Surrogate-model predictions

Within surrogate HSE06, the C_Hf-Fe_i pair in zircon-type HfSiO4 is found to have a binding energy (positive if they attract) (C_Hf(0) + Fe_i(0) → C_Hf–Fe_i(0)) of 3.06 eV.

Interstitially diffusing Bi in charge state +5 in tetragonal ZrO2 was studied in ML-predicted r2SCAN, where its migration barrier equals 3.01 eV.

Within ML-HSE06, substitutional As on the N sublattice next to interstitial Cr in wurtzite GaN (space group P63mc) (remark: shallow levels aren't counted) is found to have a depth of the +1/0 level below the CBM of 0.47 eV.

The V_N-Mn_i complex in wurtzite AlN (space group P63mc) was studied in estimated HSE06, where its binding energy for v_N(+1) + Mn_i(+1) → v_N–Mn_i(+2) equals 0.89 eV.

Interstitial Cr atoms, q = +2 in ZnTe (space group F-43m) (zinc-blende) was studied in ML-estimated HSE06, where its energy barrier for diffusion (excluding formation) equals 0.76 eV.

A nearest-neighbor pair of zirconium replacing a calcium atom and a nickel atom occupying a calcium site in fluorite CaF2 was studied in ML-predicted HSE06 (remark: shallow levels aren't counted), where its thermodynamic -1/-2 level above the valence band equals 8.24 eV.

S at a site normally held by Mo paired with Si on the Mo sublattice at nearest-neighbour distance in bulk 2H-MoS2 was studied in ML-predicted HSE06, where its energy lowering upon pairing, S_Mo(0) + Si_Mo(0) → S_Mo–Si_Mo(0) equals 0.37 eV.

A complex of Cl substituting for C and substitutional N on the C sublattice in 4H-SiC was studied in ML-predicted HSE06 (remark: shallow levels aren't counted), where its ε(+4/+3) − E_V equals 1.23 eV.

H(i) with charge -1 in InP (space group F-43m) (zinc-blende) was studied in surrogate r2SCAN, where its kinetic barrier to long-range diffusion equals 1.09 eV.

Within ML-predicted HSE06, interstitial H paired with an extra, interstitial Mn atom in rutile TiO2 is found to have a binding energy associated with H_i(+1) + Mn_i(+4) → H_i–Mn_i(+5) of 0.05 eV.

A complex of O in place of one Si atom and a Pd atom occupying a Si site in diamond cubic Si was studied in ML-estimated HSE06, where its stabilization energy of the pair in O_Si(+1) + Pd_Si(0) → O_Si–Pd_Si(+1) equals 1.82 eV.

A nearest-neighbor pair of an extra, interstitial Mn atom and C at a Ge site in diamond-cubic Ge (space group Fd-3m) was studied in ML-predicted HSE06 (remark: shallow levels aren't counted), where its charge transition level (+1/0) below the conduction band minimum equals 0.22 eV.